Surrogate-model predictions

Formula  Functional  Remark  Interfacial work of separation [J/m2]
SiO2 (100) (rutile type)–Cd (0001) interface  surrogate r2SCAN+rVV10  this method failed a lab check: a work of adhesion's change between two substrates  0.4
P-62m Pd2Si (10-10) grown on Im-3m V (111)  surrogate r2SCAN+rVV10  -  4.3